Rough figures, taken from calculations and perturbed at random

1. α-Al2O3, C_Al-V_Al pair: approximate HSE06 (remark: v_Al(+2) can rearrange into a lower defect; the host may rearrange around v_Al(+2); v_Al can rearrange into a lower defect) binding energy associated with C_Al(+1) + v_Al(+2) → C_Al–v_Al(+3) 0.15 eV
2. monoclinic ZrO2, N_O substitutional defect and a single Ca atom replacing Zr on neighbouring sites: approximate HSE06 (remark: Ca_Zr–N_O(-1) has rearranged away from the named sites; the host may rearrange around Ca_Zr–N_O(-1)) binding energy (positive if they attract) (Ca_Zr(-2) + N_O(+1) → Ca_Zr–N_O(-1)) 0.8 eV
3. alpha-GaN, complex of a Ge_Ga substitution and a N vacancy: approximate HSE06 transition level above valence band (+1/0) 2.27 eV
4. monoclinic HfO2, Ca_Hf-Si_Hf complex: approximate HSE06 binding energy (positive if they attract) (Fermi level at mid-gap) 1.24 eV